Surrogate-model predictions

| Compound | Method | Remark | Work of separation [J/m^2] |
|---|---|---|---|
| Pm-3m HfIr3(110) on P63/mmc AuSn(0001) | surrogate r2SCAN+rVV10 | - | 3.5 |
| Re(0001) (P63/mmc) deposited on Hf2Ge(112) (I4/mcm) | surrogate r2SCAN+rVV10 | - | 4.1 |
| Mo3Ge(110) (Pm-3n) deposited on TaB2(10-11) (P6/mmm) | surrogate r2SCAN+rVV10 | - | 4.2 |
| I4/m XeIF7(001) on Fm-3m KF(100) | surrogate r2SCAN+rVV10 | - | 0.1 |
| I4/mmm Ca4Sb2O(001) on Fm-3m CeO2(111) | surrogate r2SCAN+rVV10 | - | 0.9 |
| Zr5Al3C(10-10) (P63/mcm) deposited on AgCuS(110) (Cmcm) | surrogate r2SCAN+rVV10 | this method failed a lab check: work of separation | 2.6 |
| Co2MnSn(100) (Fm-3m) deposited on BaTiO3(11-20) (R3m) | surrogate r2SCAN+rVV10 | this method failed a lab check: work of separation | 1.7 |
| Y2C(0001) (R-3m) deposited on YAlO3(110) (Pnma) | surrogate r2SCAN+rVV10 | this method failed a lab check: work of separation | 1.5 |
| Ta3B2(110) (P4/mbm) deposited on BaAl2Te4(100) (P4/nbm) | surrogate r2SCAN+rVV10 | this method failed a lab check: work of separation | 1.9 |
| Cmcm FeAl6(001) on P6/mmm YB2(10-11) | surrogate r2SCAN+rVV10 | - | 2.6 |
| F-43m BAs(110) on Pnma CaZrO3(100) | surrogate r2SCAN+rVV10 | - | 1.2 |
| YSi2(10-11) (P6/mmm) deposited on SiO2(10-10) (P3221) | surrogate r2SCAN+rVV10 | this method failed a lab check: work of separation | 2.3 |
| InOF(011) (Fddd) deposited on ZrGeO4(112) (I41/a) | surrogate r2SCAN+rVV10 | - | 1.8 |
| NbB2(0001) (P6/mmm) deposited on TmMg(100) (Pm-3m) | surrogate r2SCAN+rVV10 | - | 4.2 |
| TbHg(110) (Pm-3m) deposited on Ta5N6(0001) (P63/mcm) | surrogate r2SCAN+rVV10 | - | 2.7 |
| Pt(111) (Fm-3m) deposited on ScSi(001) (Cmcm) | surrogate r2SCAN+rVV10 | - | 4.5 |